These calculated values have been blurred a little, so none is exact.

Approximate r2SCAN puts the metastable (3+/2+) defect level above the top of the valence band for a V_N center in wurtzite gallium nitride (P6_3mc, #186) at about 0.09 eV.
Modelling a vacancy of Ge next to a vacancy of O in alpha-quartz GeO2 (P3121) (remark: v_Ge–v_O can rearrange into a lower defect) with approximate HSE06, one finds that the metastable (-/2-) defect level above the top of the valence band is about 3.91 eV.
The predicted metastable (4+/3+) defect level above the top of the valence band for the (V_O–V_O) defect complex in zircon-type hafnium silicate, using approximate r2SCAN, is about 3.08 eV.
Property: metastable (0/-) defect level above the top of the valence band; system: the (F_O–Hf_La) defect complex in A-lanthana; approximate HSE06 value: 4.61 eV.
